Estimated by a model fitted to DFT

cubic CoSi(100) grown on hexagonal Be(101̄1) by surrogate r2SCAN+rVV10 => interfacial work of separation 3.12 J m⁻²
wurtz-stannite Cu₂CdSiS₄(010) grown on cubic RbCaF₃(100) by surrogate r2SCAN+rVV10 => interfacial work of separation 0.37 J m⁻²
AlB2-type YbSi₂(112̄1) grown on cubic LuMg(100) by surrogate r2SCAN+rVV10 => interfacial work of separation 3.1 J m⁻²
P21/m TiS3(001) on Pa-3 PtAs2(110) by surrogate r2SCAN+rVV10 => interfacial work of separation 0.53 J m⁻²
orthorhombic CoB(210) grown on orthorhombic Ir₂Si(100) by surrogate r2SCAN+rVV10 => interfacial work of separation 4.39 J m⁻²
hcp Os(101̄1) grown on tetragonal AlInP₂(112) [zincblende (110)] by surrogate r2SCAN+rVV10 (remark: this method failed a lab check: work of separation) => interfacial work of separation 3.39 J m⁻²
orthorhombic HfSi(110) grown on tetragonal CoPt(001) by surrogate r2SCAN+rVV10 => interfacial work of separation 4.59 J m⁻²
tetragonal TaO₂(110) grown on cubic TiW(110) [bcc (110)] by surrogate r2SCAN+rVV10 => interfacial work of separation 2.91 J m⁻²